Machine-learning estimates, not calculations

Formula  Symmetry  Case  Theory  Remark  Result
alpha-Al2O3  R-3c  Li in place of one Al atom paired with a vacant O site  ML-predicted HSE06  shallow levels aren't counted  -1/-2 charge-state transition energy above the VBM 5.27 eV
HfZrO4  Pc  interstitial Fe atom in the first coordination shell of Si at a site normally held by Hf, an ordered alloy  ML-estimated HSE06  shallow levels aren't counted  +3/+2 level relative to the VBM 1.98 eV